Machine-learning estimates, not calculations

estimated HSE06 gives a nearest-neighbor N<sub>i</sub>–Va<sub>Al</sub> pair in AlN (aluminum nitride) (remark: shallow levels aren't counted) a (-3/-2) triple acceptor level below the conduction band of 1.21 eV. surrogate HSE06 predicts that a nearest-neighbor Sn<sub>Ti</sub>–Re<sub>Ti</sub> pair in anatase titanium dioxide (remark: shallow levels aren't counted) has a (0/+1) donor level below the conduction band of 0.08 eV. ML-estimated HSE06 predicts that a nearest-neighbor Be<sub>i</sub>–As<sub>O</sub> pair in InGaZnO<sub>4</sub> (IGZO) in P2/m (an ordered alloy) (remark: shallow levels aren't counted) has a (+3/+5) transition level below the conduction band of 2.29 eV. ML-estimated HSE06 predicts that a nearest-neighbor Hf<sub>Ga</sub>–Cl<sub>N</sub> pair in GaN (gallium nitride) (remark: shallow levels aren't counted) has a (+1/+3) transition level below the conduction band of 0.81 eV. ML-predicted HSE06 gives a nearest-neighbor Ga<sub>Si</sub>–Ga<sub>O</sub> pair in Si<sub>2</sub>N<sub>2</sub>O (disilicon dinitride oxide) in Cmc2<sub>1</sub> (remark: shallow levels aren't counted) a (+2/+3) triple donor level below the conduction band of 6.36 eV. estimated HSE06 predicts that a nearest-neighbor N<sub>i</sub>–Co<sub>Si</sub> pair in 4H-silicon carbide in P6<sub>3</sub>mc (remark: shallow levels aren't counted) has a (-1/0) acceptor level below the conduction band of 1.5 eV. ML-estimated HSE06 gives a nearest-neighbor Va<sub>Ga</sub>–Li<sub>Ga</sub> pair in GaAs (gallium arsenide) (remark: shallow levels aren't counted) a (-3/-2) triple acceptor level below the conduction band of 0.51 eV. surrogate HSE06 predicts that a nearest-neighbor S<sub>O</sub>–In<sub>Hf</sub> pair in HfO<sub>2</sub> (hafnium oxide) in Pca2<sub>1</sub> (remark: shallow levels aren't counted) has a (+1/+3) transition level below the conduction band of 4.39 eV. ML-predicted HSE06 predicts that a nearest-neighbor Cu<sub>i</sub>–Br<sub>Te</sub> pair in CdTe (cadmium telluride) (remark: shallow levels aren't counted) has a (0/+2) transition level below the conduction band of 0.11 eV. estimated HSE06 predicts that Be on Al's site next to Ca on Al's site in alpha-Al2O3 in R-3c (remark: shallow levels aren't counted) has a (-1/0) acceptor level below the conduction band of 6.64 eV. surrogate HSE06 predicts that a nearest-neighbor N<sub>i</sub>–Ga<sub>La</sub> pair in hexagonal lanthanum oxide (remark: shallow levels aren't counted) has a (+3/+5) transition level below the conduction band of 4.43 eV. ML-predicted HSE06 predicts that a nearest-neighbor Mn<sub>Sr</sub>–I<sub>O</sub> pair in tetragonal strontium titanate in I4/mcm (remark: shallow levels aren't counted) has a (-1/0) acceptor level below the conduction band of 0.11 eV. ML-HSE06 predicts that a nearest-neighbor Ni<sub>i</sub>–C<sub>Zn</sub> pair in ZnO (zinc oxide) (remark: shallow levels aren't counted) has a (+2/+3) triple donor level below the conduction band of 1.63 eV. ML-predicted HSE06 predicts that a nearest-neighbor Ti<sub>In</sub>–Ag<sub>In</sub> pair in bixbyite indium oxide in Ia-3 (remark: shallow levels aren't counted) has a (0/+1) donor level below the conduction band of 1.79 eV. estimated HSE06 gives a nearest-neighbor C<sub>i</sub>–As<sub>Ga</sub> pair in GaP (gallium phosphide) (remark: shallow levels aren't counted) a (-2/-1) double acceptor level below the conduction band of 0.14 eV. surrogate HSE06 gives a nearest-neighbor Co<sub>i</sub>–Va<sub>Si</sub> pair in Si (silicon) (remark: shallow levels aren't counted) a (0/+1) donor level below the conduction band of 1.01 eV.